# Neural-network predictions for materials that may not exist

amorphous Si60Ni27La7Mg6 oxide by ML-HSE (remark: a learned potential made the glass) -> estimated bandgap energy with band tails included 5.2 eV
tetragonal As2Ba4O (I4/mmm) by ML-r²SCAN+rVV10 -> m_h* 0.5 m_e